Estimated by a model fitted to DFT

With ML-estimated r2SCAN+rVV10, we obtain for Al$_5$C$_3$N (0001) on ZnTe (111)A a work per unit area to separate the interface into two free surfaces of 0.4 J m-2.